Estimates, from a fitted model

# ML-estimated fundamental gap [eV]
Fe0.95Sb0.05O = 1.3
AgIn0.2Ga0.8Te2 = 1.2
RbSbAu2 = 1.2
In0.92Ga0.08Sb = 0.23
Ba7(GeS3)5 = 3.2
TlSb2CuSe8 = 0.9
NaCa2TcO6 = 1.9
CsIn(SeO3)2 = 4.6
NiS1.86Se0.14 (Pa-3) = 0.45
Sn0.99Na0.01S = 1.1
RbAl3GeO7 = 6.0
Ag9Rb3S3Te6Y2 = 1.3
Al0.878In0.122As0.04Sb0.96 = 1.5
TbP2BiS7.2Se0.8 (No. 141) = 1.7
Au3V2S11 = 1.1
Ba2SnRuO6 = 1.2
La0.92Lu0.08I3 = 3.2
HgCl0.7Br0.3 = 3.0
SrB4Se7 = 2.9
AgNd2RbS4 (No. 63) = 2.2
ordered GeBeAs1.5Sb0.5 = 1.1
CeTmSe0.06S2.94 (No. 62) = 1.3
Ba4Sb2O9 = 3.8
Li0.07Mg0.93Ge1.1Ga0.9N3 = 3.7
Sr2Li2Yb2SiS8 = 2.6
Te0.9S0.1 = 0.54
PrBeAsO (No. 129) = 1.9
Eu2NiSi2S6O = 1.9
Li0.08NdTl0.92S2 = 2.1
TlDyS2 (No. 166) = 2.0
Zn0.95Sr0.05Ga2S4 = 3.6
(NO4)2CuCl4 (No. 123) = 2.5